Within ML-HSE, the (10-1) surface plane of Sr2Bi2O5 [P21/c] (from the bulk band edges) is found to have an E_vac − E_VBM of 4.8 eV.
Within ML-r²SCAN+rVV10, Cu(111) on FeB-type TiSi(210) (remark: this method failed a lab check) is found to have a reversible work per unit area to separate the interface into two free surfaces of 3.0 J/m².
Within ML-r²SCAN, KNaCdS2 [I-4m2] is found to have a shear modulus G of 13 GPa.
Ba2HfS4(001) covered by Au(111) was studied in ML-r²SCAN+rVV10 with HSE06 band edges (remark: this method failed a lab check), where its n-SBH equals 0.0 eV.
NiFe2O4(100) [spinel (110)] covered by TaN(10-11) (P-62m) was studied in ML-r²SCAN+rVV10 with HSE06 band edges (remark: this method failed a lab check), where its n-SBH equals 1.0 eV.
Within ML-r²SCAN+D3, Ge31Sb19Se50 glass (remark: a learned potential made the glass) is found to have a predicted electronic gap not counting tail states of 1.3 eV.
Within ML-r²SCAN, (GeO2)0.81(Ta2O5)0.125(La2O3)0.065 glass (remark: a learned potential made the glass) is found to have a formation energy of -2.5 eV per atom.
Within ML-r²SCAN+rVV10, Ta5V7O30 [P2] is found to have an incompressibility of 56 GPa.
Ca4InZn [P4/mmm] was studied in ML-r²SCAN, where its shear modulus G equals 18 GPa.
strontium orthotellurate [R-3] was studied in ML-r²SCAN, where its electron effective mass equals 0.5 m_0.
the RhSi/AlGaN2(000-1) contact was studied in ML-r²SCAN, where its interface energy equals 1.7 J/m².
Within ML-r²SCAN, a neutral Mn vacancy defect in VMn5 [P4/mmm] (Mn-rich) is found to have an E_form of 1.6 eV.